Rough figures, taken from calculations and perturbed at random

Formula  Symmetry  Case  Functional  Remark  Result
c-In2O3  -  nearest-neighbor pair of zinc at an indium site and zinc substituting for indium  approximate HSE06  the host may rearrange around Zn_In–Zn_In(+1); the host may rearrange around Zn_In(+1)  energy lowering upon pairing, Zn_In(0) + Zn_In(+1) → Zn_In–Zn_In(+1) 1.31 eV
wurtzite GaN  -  Al atom occupying a Ga site next to Mg in place of one Ga atom  approximate HSE06  -  binding energy with pair and constituents neutral 0.29 eV
4H-SiC  -  carbon vacancy beside fluorine at a carbon site  approximate HSE06  -  binding energy (Fermi level at the conduction band's bottom) 2.22 eV
wurtzite AlN  P63mc  Li occupying one Al site and Mg occupying one Al site side by side  approximate HSE06  -  energy released by the reaction Li_Al(-1) + Mg_Al(-1) → Li_Al–Mg_Al(-2) -0.05 eV
diamond cubic Si  Fd-3m  V_Si-F_i pair  approximate HSE06  -  binding energy (attraction positive) for v_Si(0) + F_i(+1) → v_Si–F_i(+1) 1.77 eV
monoclinic HfO2  -  S in place of one O atom beside substitutional Lu on the Hf sublattice  approximate HSE06  the host may rearrange around Lu_Hf–S_O(+5); Lu_Hf–S_O(+5) may not be converged; the host may rearrange around S_O(+6); S_O(+6) may not be converged; a level of Lu_Hf–S_O may be missing  binding energy of the complex formed via Lu_Hf(-1) + S_O(+6) → Lu_Hf–S_O(+5) 1.5 eV
alpha-quartz SiO2  -  Al at a Si site next to an extra, interstitial Li atom  approximate HSE06  -  complex binding energy for total charge 0 1.16 eV
HfZrO4  Pc  Sc_Hf-Y_Zr complex, an ordered alloy  approximate HSE06  the host may rearrange around Sc_Hf–Y_Zr(+1); the host may rearrange around Sc_Hf(+1)  stabilization energy of the pair in Sc_Hf(+1) + Y_Zr(0) → Sc_Hf–Y_Zr(+1) 0.92 eV